Wherever a method is named below, the value is a machine-learned estimate of what it would give, not a calculation or measurement. Some random noise has been added.

For the interstitial trapping energy of Hf at an interstitial site bound to a dopant-vacancy complex of composition Mg3V in diamond-cubic Ge (Fd-3m) (remark: all defects neutral), ML-DFT-HSE06 yields 2.4 eV.
Q: What is the ML-DFT-HSE06 interstitial trapping energy (energy before capture minus energy after, neutral charge states throughout) for the defect in diamond cubic elemental silicon made by adding Au at an interstitial site to the NV complex? A: 4.8 eV.
Estimated binding energy (positive if they attract) (between neutral defects) for the H_Ge–O_i complex in diamond-cubic germanium (No. 227) (ML-DFT-HSE06): 1.59 eV.
In ML-DFT-HSE06, the binding energy (neutral defects, energy released on pairing) associated with a substitutional Y dopant next to Cu in an interstitial position in diamond cubic Si (Fd-3m) is about 1.8 eV.
Method: ML-DFT-HSE06; property: total neutral-cluster binding energy; structure: a dopant-vacancy complex of composition Sn2ZnV in Si; value: 3.31 eV.
The ML-DFT-HSE06 functional places the E_bind (neutral defects, positive = bound) for a complex of the vacancy and a substitutional vanadium atom in Si-I at about 2.7 eV.
Turning to Be on Ge's site next to interstitial Pt in zinc-blende SiGe (F-43m, an ordered alloy), the ML-DFT-HSE06 binding energy for neutral pair from neutral constituents (> 0 is attractive) amounts to 1.84 eV.
At the ML-DFT-HSE06 level, the trapping energy (energy released when the neutral cluster binds one more neutral interstitial) for interstitial Mn trapped by the dopant-decorated vacancy SnV in diamond-cubic germanium (Fd$\bar{3}$m, cubic) is 3.0 eV.
Using ML-DFT-HSE06, we find that the E_bind (neutral defects, > 0 is attractive) for La on Ge's site next to Sr on Ge's site in diamond-cubic Ge (Fd-3m) is 2.1 eV.
The ML-DFT-HSE06 result for the interstitial trapping energy of the Nb_i defect bound to the dopant-decorated vacancy Si3V in Ge (remark: all defects neutral) is about 3.5 eV.
We consider the N2GaV complex in Ge, for which the ML-DFT-HSE06 total complex binding energy (summed formation energies of the neutral constituents minus that of the neutral cluster) is 3.9 eV.
Based on ML-DFT-HSE06, the E_bind (isolated defects minus complex) for neutral defects for the Na–Li complex (Naᵢ–Liᵢ) in Si is estimated at 0.43 eV.
For reference, the ML-DFT-HSE06 trap binding energy (last interstitial only, all species neutral, positive if trapped) for Pt at an interstitial site trapped by the BeV complex in diamond cubic Si (Fd-3m) is 4.61 eV.
Method: ML-DFT-HSE06; property: binding energy of the complex (neutral defects, isolated defects minus complex); structure: the Ti_i–S_i pair in diamond-cubic germanium (Fd-3m, no. 227); value: 1.2 eV.
As for an interstitial F atom held at a vacancy whose nearest neighbours include three S in diamond cubic Si (Fd-3m), the trap binding energy (last interstitial only, all species neutral, positive if trapped) with ML-DFT-HSE06 comes out at 2.9 eV.
For a single Au interstitial held at a vacancy decorated with four Mg on adjacent substitutional sites in diamond cubic Si (Fd-3m) (remark: all defects neutral), ML-DFT-HSE06 gives the stepwise interstitial binding energy as 4.2 eV.
Based on ML-DFT-HSE06, the trap binding energy (last interstitial only, all species neutral, positive if trapped) for diamond-cubic Ge (Fd-3m) containing a single Ni interstitial attached to the vacancy-centred Bi4V cluster is estimated at 0.8 eV.
